Machine-learning estimates, not calculations

{"formula": "alpha-quartz SiO2", "sg": "P3221", "case": "C on Si's site next to interstitial Cr", "xc": "ML-predicted HSE06 hybrid DFT", "pairing energy (Fermi level in the middle of the gap, isolated defects minus complex) [eV]": 1.08}
{"formula": "GaSb", "case": "Mn diffusing interstitially, 1+ charge state", "xc": "ML-r2SCAN meta-GGA", "migration barrier [eV]": 0.36}
{"formula": "cubic C", "sg": "Fd-3m", "case": "Cu interstitial adjacent to substitutional Si", "xc": "ML-estimated HSE06 hybrid DFT", "remark": "shallow levels aren't counted", "Ec − ε(0/1−) [eV]": 1.1}
{"formula": "fluorite-type CaF2", "sg": "Fm-3m", "case": "Mo diffusing interstitially, 1+ charge state", "xc": "ML-r2SCAN meta-GGA", "migration barrier [eV]": 1.82}
{"formula": "SiC", "sg": "P63mc", "case": "Cd migration by the vacancy mechanism, 4H, on Si's site, paired with a vacancy of Si, charge -2", "xc": "estimated HSE06 hybrid DFT", "migration barrier [eV]": 3.74}
{"formula": "MgO", "case": "Cl interstitial adjacent to a Hf-on-Mg substitution", "xc": "ML-predicted HSE06 hybrid DFT", "remark": "shallow levels aren't counted", "ε(2+/1+) − Ev [eV]": 3.25}
{"formula": "monoclinic ZrO2", "sg": "P21/c", "case": "Nb-on-Zr substitution adjacent to a Mg-on-Zr substitution", "xc": "ML-estimated HSE06 hybrid DFT", "remark": "shallow levels aren't counted", "ε(1+/1−) − Ev [eV]": 1.17}
{"formula": "rhombohedral LaAlO3", "case": "Cl interstitial adjacent to a vacancy on the Al sublattice", "xc": "ML-estimated HSE06 hybrid DFT", "remark": "shallow levels aren't counted", "ε(3−/4−) − Ev [eV]": 4.07}
{"formula": "α-quartz GeO2", "sg": "P3121", "case": "N-on-O substitution adjacent to a Li-on-Ge substitution", "xc": "ML-predicted HSE06 hybrid DFT", "pairing energy (neutral pair from neutral constituents, isolated defects minus complex) [eV]": 3.41}
{"formula": "WC-type TaN", "sg": "P-6m2", "case": "diffusion of N-site Mo via N vacancies", "xc": "ML-predicted r2SCAN meta-GGA", "migration barrier [eV]": 4.91}
{"formula": "zinc-blende SiGe", "case": "K-on-Si substitution adjacent to an In-on-Ge substitution, ordered mixed crystal", "xc": "ML-predicted HSE06 hybrid DFT", "pairing energy (In_Ge (q = -1) + K_Si (q = +1) + h⁺ ⇌ (In_Ge–K_Si) (q = +1), isolated defects minus complex) [eV]": 0.94}
{"formula": "polar orthorhombic HfO2", "sg": "Pca21", "case": "W-on-Hf substitution adjacent to a Si-on-Hf substitution", "xc": "ML-estimated HSE06 hybrid DFT", "pairing energy (Si_Hf (q = +1) + W_Hf (q = +2) + h⁺ ⇌ (Si_Hf–W_Hf) (q = +4), isolated defects minus complex) [eV]": 0.21}
{"formula": "bixbyite In2O3", "case": "Cl interstitial adjacent to a Sr-on-In substitution", "xc": "ML-estimated HSE06 hybrid DFT", "remark": "shallow levels aren't counted", "ε(1+/0) − Ev [eV]": 0.41}
{"formula": "HfZrO4", "sg": "Pc", "case": "Al on Hf's site next to interstitial Cr, an ordered alloy", "xc": "ML-predicted HSE06 hybrid DFT", "pairing energy (Fermi level at the conduction band minimum, isolated defects minus complex) [eV]": 0.11}
{"formula": "2H-WSe2", "case": "N interstitial adjacent to a Li-on-W substitution", "xc": "estimated HSE06 hybrid DFT", "remark": "shallow levels aren't counted", "ε(0/1−) − Ev [eV]": 0.59}
{"formula": "GaN", "case": "Na interstitial adjacent to a C-on-N substitution", "xc": "estimated HSE06 hybrid DFT", "pairing energy (C_N (q = 0) + Na_i (q = +1) ⇌ (C_N–Na_i) (q = +1), isolated defects minus complex) [eV]": 0.2}
{"formula": "rutile SnO2", "sg": "P42/mnm", "case": "Si-on-O substitution adjacent to a La-on-Sn substitution", "xc": "ML-HSE06 hybrid DFT", "remark": "shallow levels aren't counted", "ε(5+/3+) − Ev [eV]": 1.64}
{"formula": "Al2O3", "sg": "C2/m", "case": "S migration by the interstitial mechanism, θ-phase, charge +2", "xc": "ML-estimated HSE06 hybrid DFT", "migration barrier [eV]": 0.73}
{"formula": "alpha-SnO", "sg": "P4/nmm", "case": "Ge-on-Sn substitution adjacent to a Ge-on-Sn substitution", "xc": "surrogate HSE06 hybrid DFT", "pairing energy (Ge_Sn (q = 0) + Ge_Sn (q = 0) ⇌ (Ge_Sn–Ge_Sn) (q = 0), isolated defects minus complex) [eV]": -0.03}
{"formula": "rutile TiO2", "case": "La-on-Ti substitution adjacent to a F-on-O substitution", "xc": "ML-predicted HSE06 hybrid DFT", "pairing energy (neutral pair from neutral constituents, isolated defects minus complex) [eV]": 2.8}
{"formula": "tetragonal ZrSiO4", "sg": "I41/amd", "case": "Zn-on-Si substitution adjacent to a Sn-on-Zr substitution", "xc": "surrogate HSE06 hybrid DFT", "pairing energy (Sn_Zr (q = 0) + Zn_Si (q = 0) ⇌ (Sn_Zr–Zn_Si) (q = 0), isolated defects minus complex) [eV]": 0.32}
{"formula": "2H-MoS2", "sg": "P63/mmc", "case": "Mg on Mo's site next to interstitial K", "xc": "surrogate HSE06 hybrid DFT", "pairing energy (Mg_Mo (q = -2) + K_i (q = +1) ⇌ (Mg_Mo–K_i) (q = -1), isolated defects minus complex) [eV]": 1.04}
{"formula": "CdTe", "case": "Y-on-Cd substitution adjacent to a Mo-on-Cd substitution", "xc": "ML-estimated HSE06 hybrid DFT", "pairing energy (Fermi level at the valence band maximum, isolated defects minus complex) [eV]": -0.18}
{"formula": "AlAs", "case": "S diffusing interstitially, 2+ charge state", "xc": "estimated HSE06 hybrid DFT", "migration barrier [eV]": 1.35}